In place of calculations or measurements, all entries below give a machine-learned model's estimate of what the named method would yield. Some random noise has been added.

The entry for an overlayer of chromium(110) on sodium oxide (111) with 1.9e14 atoms/cm² of O at the buried interface (remark: not checked against measurements) records the ML-estimated DFT (r2SCAN) relaxed work of separation as 0.21 J m-2.
The ML-estimated hybrid DFT (HSE06) data give the total complex binding energy (summed formation energies of the neutral constituents minus that of the neutral cluster) for a single In2SnV defect in diamond cubic Si (Fd-3m) as 4.22 eV.
For the association energy for neutral pair from neutral constituents (positive = bound) of a Sr dopant on a Si site paired with an interstitial Nb atom in zircon (ZrSiO4), ML-estimated hybrid DFT (HSE06) yields 7.9 eV.
The segregation energy (negative when the best interface site is more stable than a site inside the semiconductor) that ML-estimated DFT (r2SCAN) assigns to the Mo interstitial at the interface between amorphous Al0.5Ca0.5O0.91N0.23 and Si3Ge(001) (remark: an idealized interface; a learned potential made the glass) is -0.3 eV.
As for an interface between antimony and SiGe(001) containing Mo at an interstitial site (remark: an idealized interface), the best-site segregation energy with ML-estimated DFT (r2SCAN) comes out at -1.3 eV.
The ML-estimated hybrid DFT (HSE06) functional places the E_bind (neutral pair from neutral constituents, energy cost of separating the pair) for the Cr-Zr pair (Crᵢ–Zrᵢ) in sinoite (disilicon dinitride oxide) at 2.4 eV.
With exchange and correlation described by ML-estimated hybrid DFT (HSE06), the binding energy (positive if they attract) (between neutral defects) for Se on Ge's site next to Ta on Si's site in zinc-blende SiGe (F-43m, an ordered alloy) is 1.6 eV.
ML-estimated hybrid DFT (HSE06) pair binding energy (positive if bound) for neutral defects for the Ru_i–Mn_Si center in Si-I: about 2.22 eV.
System: P on Ge's site next to W on Si's site in zinc-blende SiGe (F-43m, an ordered alloy); functional: ML-estimated hybrid DFT (HSE06); binding energy (neutral pair from neutral constituents, > 0 is attractive): about 2.0 eV.
The value we adopt for the ML-estimated hybrid DFT (HSE06) binding energy (positive if they attract) (between neutral defects) of F on S's site next to interstitial O in 2H-MoS2 (P63/mmc) is about 0.8 eV.
